Machine-learning estimates, not calculations

Pb₂OClF (010)/PtP₂ (100) stack | estimated r2SCAN+rVV10 | interfacial work of separation: 0.73 J/m²
PtCoO₂ (0001)/NiSi (111) stack | estimated r2SCAN+rVV10 | interfacial work of separation: 5.78 J/m²
Pm-3m FeCo(110) on Fm-3m HfN(100) | estimated r2SCAN+rVV10 | interfacial work of separation: 3.1 J/m²
R-3 CrCl3(0001) on P63mc InN(10-10) | estimated r2SCAN+rVV10 | interfacial work of separation: 0.37 J/m²
Ti (0001)/Pd₇Se₄ (100) stack | estimated r2SCAN+rVV10 | interfacial work of separation: 4.12 J/m²
P6/mmm HfB2(11-20) on P21/c NdS2(100) | estimated r2SCAN+rVV10 (remark: this method failed a lab check: work of separation) | interfacial work of separation: 1.78 J/m²
La (001)/Nb₂C (011̄2) stack | estimated r2SCAN+rVV10 (remark: this method has passed no lab check, and failed one on pairs that react) | interfacial work of separation: 2.73 J/m²
TiGe₂ (010)/Ti₃Al (0001) stack | estimated r2SCAN+rVV10 | interfacial work of separation: 3.35 J/m²